Approximate values from a learned model for possibly hypothetical materials (not simulated directly)

ML-r2SCAN+rVV10 run on amorphous In7Sn4S89 (remark: a learned potential made the glass) finished: Young's modulus = 14.2 GPa
ML-r2SCAN+rVV10 run on amorphous In43Zn30Ga27 oxide (remark: a learned potential made the glass) finished: Young's modulus = 104 GPa
ML-r2SCAN+rVV10 run on amorphous Mg61La39 oxide (remark: a learned potential made the glass) finished: Young's modulus = 96 GPa
ML-r2SCAN+rVV10 run on a-La-Sn-S (26 at.% Sn and 13 at.% S, balance La) (remark: a learned potential made the glass) finished: Young's modulus = 44.7 GPa
ML-r2SCAN+rVV10 run on amorphous N62Si22Co16 oxynitride with 50% N (remark: a learned potential made the glass) finished: Young's modulus = 51.6 GPa
ML-r2SCAN+rVV10 run on a-Te-Sn-Ge (28 at.% Sn and 20 at.% Ge, balance Te) (remark: a learned potential made the glass) finished: Young's modulus = 26.2 GPa
ML-r2SCAN+rVV10 run on amorphous tantalum zirconium magnesium oxide (Ta0.42Zr0.3Mg0.28O1.93) (remark: a learned potential made the glass) finished: Young's modulus = 115 GPa
ML-r2SCAN+rVV10 run on amorphous calcium silicon aluminum oxide (Ca0.53Si0.35Al0.12O1.41) (remark: a learned potential made the glass) finished: Young's modulus = 77 GPa